{"formula": "Sn0.8Sr0.2O1.8 in contact with single-layer MoS2", "xc": "ML-r2SCAN with hybrid band edges", "remark": "a learned potential made the glass; this method failed a lab check", "electron barrier [eV]": -0.37}
{"formula": "monoclinic Cu2HgS2Se2Si", "sg": "No. 5", "case": "La_Hg, Δμ at the growth limit of lowest defect ΔHf", "xc": "ML-r2SCAN with HSE06 band edges", "remark": "further charges may be stable", "formation energy with Fermi level in mid gap [eV]": 1.44}
{"formula": "hexagonal Ru(0001) covered by rock-salt KH(100), fit 2", "xc": "ML-r2SCAN+rVV10", "remark": "this method failed a lab check", "work of separation [J/m²]": 1.40}
{"formula": "Cr(110)/MgWO4(010)", "xc": "ML-r2SCAN+rVV10", "remark": "this method failed a lab check", "work of separation [J/m²]": 1.34}
{"formula": "triclinic F16LiNb8Rb7Se16", "sg": "No. 1", "xc": "ML-r2SCANh", "electronic permittivity": 3.99}
{"formula": "Al3Sc(111)/ZnO(11−20)", "xc": "ML-r2SCAN+rVV10", "remark": "this method failed a lab check", "work of separation [J/m²]": 1.76}
{"formula": "a-SiO2/a-HfO2 (oxide layer: 75% Lu + 25% Sn)", "xc": "ML-r²SCAN", "remark": "a learned potential made the glass; this method failed a lab check; the HfO2 is largely crystalline", "threshold shift [V]": -0.201}
{"formula": "tetragonal CdInLa7Mg3Te16", "sg": "No. 119", "xc": "ML-HSE", "estimated band gap [eV]": 1.33}
{"formula": "monoclinic Al2Cu3GaSe6", "sg": "No. 5", "case": "Co_Cu", "xc": "ML-r2SCAN with HSE06 band edges", "remark": "further charges may be stable", "transition level above valence band (+1/0) [eV]": 1.01}
{"formula": "Bi2IrO5", "sg": "C2/c", "xc": "ML-r²SCAN", "energy of formation [eV/atom]": -1.08}
{"formula": "ScNi2Ga on InAlAs2(001)", "xc": "ML-r²SCAN", "interface energy [J/m²]": 0.07}
{"formula": "monoclinic CsF3OS", "sg": "No. 6", "xc": "ML-HSEsol", "estimated band gap [eV]": 6.65}
{"formula": "Cu(Bi) alloy at 750 K", "xc": "ML-r²SCAN", "free energy of segregation to grain boundaries [eV]": -1.02}
{"formula": "hexagonal NiAs(10-10)/zircon-type CaCrO4(100) interface", "xc": "ML-r2SCAN+rVV10 with HSE06 band edges", "remark": "this method failed a lab check", "electron barrier [eV]": 0.35}
{"formula": "tetragonal B2Co2Pr", "sg": "No. 139", "xc": "ML-r²SCAN", "phonon-limited resistivity at 300 K [μΩ cm]": 16.7}
{"formula": "Rb3U2GeSe6", "sg": "C2/m", "xc": "ML-r2SCAN+rVV10", "energy of formation [eV/atom]": -1.37}